Approximate values: calculated results with some random noise added.

Next is the (Ti_Al + Zn_Al) complex in α-Al2O3, where approximate DFT-r2SCAN puts the transition level ε(1+/0) measured from the VBM at 0.2 eV.
For reference, the approximate DFT-HSE06 transition level ε(2+/1+) measured from the VBM for Mn on Ga's site in wurtzite GaN (P63mc) is about 0.8 eV.
The short answer is that the approximate PBE0 transition level ε(1−/2−) measured from the VBM for the (B_Si + Ti_Hf) complex in zircon-type HfSiO4 is 4.62 eV.
For the (N_O + N_O) complex in sapphire (Al2O3), we find the approximate DFT-HSE06 transition level ε(1+/0) measured from the VBM to be about 2.42 eV.
Result for the (Zr_Hf + V_O) complex in m-HfO2, approximate DFT-HSE06 level, transition level ε(1+/0) measured from the VBM: about 3.94 eV.
For a system consisting of Ca on Ga's site in β-Ga2O3 (C2/m), the approximate DFT-r2SCAN acceptor ionization energy (0/1−) is about 0.21 eV.
